{"compound": "tungsten(IV) sulfide", "space_group": "P63/mmc", "system": "S_W center, in the growth environment that most promotes this defect", "method": "ML-r²SCAN+rVV10 with HSE06 band edges", "remark": "further charges may be stable", "formation energy at the VBM for charge state 0 [eV]": 3.6}